Approximate values: calculated results with some random noise added.

What does approximate DFT-HSE06 give for the ΔE_seg (bulk Si → interface) of substitutional Te on Ge or Si sites at the Si0.75Ge0.25/Si(110) interface (1.19 x 10^14 cm^-2) (remark: the alloy is an ordered stand-in)? -0.07 eV.
The approximate DFT-HSE06 functional places the binding energy Eb (positive = bound) for neutral defects for C on O's site next to Hf on In's site in bixbyite In2O3 (Ia-3) at about 0.0 eV.
Using approximate DFT-HSE06, we find that the binding energy Eb (positive = bound) for Fermi energy at the valence band edge for Al on Ga's site next to F on O's site in InGaZnO4 (P2/m, an ordered alloy) is about 0.32 eV.
For Cl on O's site next to Ge on Zr's site in monoclinic ZrO2 (P21/c) (remark: Cl_O–Ge_Zr(+5) may not be converged; the host may rearrange around Cl_O–Ge_Zr(+5)), the approximate DFT-HSE06 metastable (5+/4+) charge transition level below the CBM is about 4.11 eV.
System: P-3m1 CaCd2As2(0001) on Pnma MgB4(100); functional: approximate r2SCAN+rVV10 with HSE06 band edges; valence band step from the substrate to the film: -0.7 eV.
If you need the metastable (5+/4+) charge transition level below the CBM for a nearest-neighbor N_O–Sr_La pair in rhombohedral perovskite LaAlO3 (remark: N_O–Sr_La(+5) may not be converged), approximate DFT-HSE06 gives 4.40 eV.
Within the approximate DFT-HSE06 approximation, the binding energy Eb (positive = bound) for neutral defects for vanadium (V, which isn't a vacancy) on Si's site next to interstitial H in 4H-SiC (P63mc) takes the value about 1.9 eV.
The rigid work of separation for a Ti3Hf gate on a-HfO2 (remark: a learned potential made the glass), according to approximate DFT-r2SCAN, is 3.8 J m-2.
According to approximate DFT-HSE06, the Em in the (0 0 1) plane for Al_i diffusion in GaN (P6_3mc, hexagonal, wurtzite, 1+ charge state) equals 1.33 eV.
The approximate DFT-r2SCAN data give the band line-up shift (GaAs minus Ge) for Si in place of Ge at the interface of GaAs on Ge(110) (0.73×10¹⁴ per cm²) as about 0.0 eV.
Modelling largely disordered CaCr on amorphous ZrO2 with 2 O/nm² between them (remark: a learned potential made the glass) with approximate DFT-r2SCAN, one finds that the rigid work of separation is 3.6 J m-2.
Result for substitutional In on Ge or Si sites at the Ge/Si0.25Ge0.75(001) interface (1.59 x 10^14 cm^-2) (remark: the alloy is an ordered stand-in), approximate DFT-HSE06 level, segregation energy E_seg from the Si0.25Ge0.75 interior: -0.18 eV.
With approximate r2SCAN+rVV10 with HSE06 band edges, the valence band step from the top layer to the bottom layer for InSe/PbI2 bilayer (remark: this method failed a lab check: barrier for holes) is about -0.21 eV.
For P41212 SiO2(101) on P-3m1 Ba5Ta4O15(0001), the ideal work of separation expected from approximate r2SCAN+rVV10 is 0.5 J m-2.
In the case of a vacancy of O next to interstitial H in anatase TiO2 (I41/amd) (remark: the atom fills the vacancy), the metastable (2+/+) charge transition level below the CBM from approximate DFT-HSE06 is 1.09 eV.
Approximate DFT-r2SCAN | Ti_i diffusion in Y3Al5O12 (Ia-3d, cubic, garnet, 2+ charge state, unpaired electrons: 2) | 3D migration energy barrier Em | 0.5 eV
